Surrogate-model predictions

Calculations on a Cu₃Au (111) coating on K-terminated KMgF₃ (001) with ML-r2SCAN+rVV10 (remark: this method failed a lab check: a work of adhesion's change between two substrates) yield a work of interfacial separation per unit area of 0.3 J/m².
With ML-r2SCAN+rVV10, we obtain for Sc₂Si₂O₇ (010) covered by ThP (100) (remark: this method failed a lab check: work of separation) an interface separation energy of 1.6 J/m².
Calculations on Fm-3m Ni(110) on Fm-3m RbI(110) with ML-r2SCAN+rVV10 (remark: this method failed a lab check: work of separation) yield an interface separation energy of 0.6 J/m².
Calculations on SrNiF₆ (112̄0) covered by Li₃NbO₄ (100) with ML-r2SCAN+rVV10 yield an interface separation energy of 0.7 J/m².
Calculations on a Ba (110) coating on LiNbO₃ (112̄0) with ML-r2SCAN+rVV10 (remark: this method failed a lab check: a work of adhesion's change between two substrates) yield a work of interfacial separation per unit area of 1.5 J/m².
With ML-r2SCAN+rVV10, we obtain for MgSiAs₂ (100) covered by FeAs₂ (010) an interface separation energy of 1.3 J/m².
With ML-r2SCAN+rVV10, we obtain for a Ca (111) coating on corundum-type Ga₂O₃ (112̄0) (remark: this method failed a lab check: a work of adhesion's change between two substrates) a work of interfacial separation per unit area of 3 J/m².
With ML-r2SCAN+rVV10, we obtain for P63/mmc K3P(0001) on Amm2 BaTiO3(100) an interface separation energy of 0.9 J/m².